Output of a DFT surrogate for materials that may not exist (not calculations).

Within an ML model of the study of adsorption in HSE06+D4 (starting from r2SCAN's structures), a (0 0 1)-oriented surface of Hf3NbGa8Ni2N14 (P-1) is found to have a H adsorption energy (HSE06+D4) of -0.76 eV. Within ML-r²SCAN, a (0001)-oriented surface of MgPd2In2 (P-3m1) is found to have a DFT-r2SCAN H2O adsorption energy of -0.50 eV. Within ML-r²SCAN, a (0 0 1)-oriented surface of Ba2Pd6InGe (C2/m) is found to have an adsorption energy E_ads of F at the r2SCAN level of -1.62 eV. A (0 0 1)-oriented surface of In24PbCl22Te (Pmm2) was studied in an ML model of the study of adsorption in HSE06 (starting from r2SCAN's structures), where its HSE06-calculated hydrogen adsorption energy ΔE_H equals 0.74 eV. The (210) surface of LaGeS3 (Pna21) was studied in ML-r²SCAN, where its adsorption energy E_ads of F at the r2SCAN level equals -0.96 eV. A (1 1 0)-oriented surface of HfAl3Si (Immm) was studied in an ML model of the study of adsorption in HSE06 (starting from r2SCAN's structures), where its energy of adsorption of OH from the Heyd–Scuseria–Ernzerhof (HSE06) functional equals -1.32 eV. A (10-11)-oriented surface of CeAu3As2 (P6/mmm) was studied in an ML model of the study of adsorption in HSE06 (starting from r2SCAN's structures), where its energy of adsorption of CO from the Heyd–Scuseria–Ernzerhof (HSE06) functional equals -0.62 eV. Within an ML model of the study of adsorption in HSE06 (starting from r2SCAN's structures), a (11-20)-oriented surface of V2Cu3Sb4 (P63/mmc) is found to have an energy of adsorption of CO from the Heyd–Scuseria–Ernzerhof (HSE06) functional of -1.42 eV. Within ML-RPBE, a (1 0 -1)-oriented surface of Sc2TaC2 (C2/c) is found to have a CO adsorption energy using the revised PBE functional of Hammer, Hansen and Nørskov of -3.13 eV. A (0001)-oriented surface of CaCe7Si8Te24 (R3) was studied in an ML model of the study of adsorption in HSE06+D4 (starting from r2SCAN's structures), where its N adsorption energy (HSE06+D4) equals 0.65 eV. A (1 0 3)-oriented surface of ThNi2Rh2 (I4/mmm) was studied in ML-r²SCAN, where its adsorption energy E_ads of H at the r2SCAN level equals -0.79 eV. Within an ML model of the study of adsorption in HSE06+D4 (starting from r2SCAN's structures), a (1 0 -1)-oriented surface of Ba2DyBiO6 (C2/m) is found to have a NH3 adsorption energy (HSE06+D4) of -1.45 eV.